At the ML-r²SCAN shifted to the HSE06 gap level, Y5CdRu3O16 (P-1) shows a theoretical maximum power conversion efficiency of a 0.5 μm thick solar cell from direct absorption of 19.9 %. At the ML-r²SCAN+rVV10 shifted to the HSE06 gap level, Ba$_2$SbAt (R-3m, No. 166) shows a theoretical maximum power conversion efficiency of a 0.5 μm thick solar cell from direct absorption of 28.7 %.